Properties predicted by machine learning for known or invented materials (not simulated directly):

Zn<sub>3</sub>La<sub>4</sub>Si [P4/mmm] | ML-r2SCAN | reflectivity (450 nm): 59.0 %
RuNi<sub>4</sub>Ta<sub>5</sub> [P4/mmm] | ML-r2SCAN | reflectivity (450 nm): 49.8 %
Zr<sub>4</sub>CN<sub>3</sub> [C2/m] | ML-r2SCAN | reflectivity (450 nm): 26.7 %
ZnRu<sub>2</sub>Ti<sub>3</sub> [P4/mmm] | ML-r2SCAN | reflectivity (450 nm): 54.0 %
ZnIr<sub>2</sub>F [Fm-3m] | ML-r2SCAN | reflectivity (450 nm): 50.4 %
In<sub>2</sub>TaTi<sub>3</sub>C<sub>2</sub> [P3m1] | ML-r2SCAN | reflectivity (450 nm): 47.8 %
Al<sub>6</sub>Nb<sub>10</sub>Y<sub>3</sub>C<sub>3</sub> [P3m1] | ML-r2SCAN | reflectivity (450 nm): 50.7 %
AlIn<sub>5</sub>La<sub>2</sub> [Amm2] | ML-r2SCAN | reflectivity (450 nm): 61.8 %
Zr3TiN5 [Cmc21] | ML-r2SCAN | reflectivity (450 nm): 31.9 %
Cd<sub>3</sub>Ni<sub>2</sub>Si [I4<sub>1</sub>/amd] | ML-r2SCAN | reflectivity (450 nm): 54.0 %
CaZn2Au5 [Pbam] | ML-r2SCAN | reflectivity (450 nm): 65.1 %
WSc<sub>6</sub>As<sub>2</sub> [P-62m] | ML-r2SCAN | reflectivity (450 nm): 41.8 %